Estimates, from a fitted model

# ML-estimated band-gap energy [eV]
Mn0.7Ti0.3O2 1.25
GeSe₀.₂₄S₁.₇₆ 2.98
CsY(SO₃)₂ 5.83
Rb2Gd2P2Se9 2.21
triclinic KTbP₂Se₆ (space group P1̄) 2.13
Ba3FeSe4Br 1.38
Al₂FeO₃.₈Se₀.₂ 2.92
Mo₀.₆₉W₀.₃₁S₁.₃Se₀.₇ 1.82